About these data: all values are estimated by a machine-learned model of the named method and are neither calculated nor measured. Some random noise has been added.

For a pair of adjacent defects in ZnSe (F-43m) comprising the F interstitial and Li occupying one Zn site, we find the ML-predicted HSE06 complex binding energy (sum of the two neutral formation energies minus that of the neutral pair) to be 0.73 eV.
Property: pair binding energy (neutral charge states, negative if unbound); system: one Se atom in place of a host N atom as a nearest neighbour of Ti on the Si sublattice in β-Si3N4; ML-predicted HSE06 value: 1.43 eV.
With ML-predicted HSE06, the pair binding strength (energy by which the neutral pair lies below its separate neutral constituents) for the Bi_Sn substitutional defect and one N atom in place of a host O atom on neighbouring sites in SnO2 is about 2.3 eV.
Here the neutral-state binding energy for Te on the O sublattice paired with Na at an interstitial site at nearest-neighbour distance in GeO2 (P42/mnm) is given by ML-predicted HSE06 as -0.3 eV.
The value we adopt for the ML-predicted HSE06 neutral binding energy (referenced to the two isolated neutral defects, positive if pairing is favoured) of monolayer WS2 containing O substituting for S and an added Ta atom on top of the layer as nearest neighbours is 0.91 eV.
Note on the Li-on-Be substitution immediately neighbouring Cr at an interstitial site in BeO (P63mc): neutral-state binding energy with ML-predicted HSE06 is 8.6 eV.
